# ML estimates for known or invented materials (not first-principles results)

With ML-r2SCAN, we obtain for NdScCuAgGe$_4$ [Cm] a bulk modulus B of 90 GPa.

Calculations on BaSr$_7$Fe$_8$O$_{24}$ [Pm-3m] with ML-r2SCAN+U yield a predicted energy band gap of 0.0 eV.